Machine-learning estimates, not calculations

P-3m1 MgCl2(0001) on R-3m NiBr2(0001) was studied in estimated r2SCAN+rVV10, where its W_sep equals 0.23 J m⁻².
Within estimated r2SCAN+rVV10, P63/mmc Cd(10-10) on R3m BaTiO3(11-20) (remark: this method failed a lab check: work of separation) is found to have a W_sep of 0.71 J m⁻².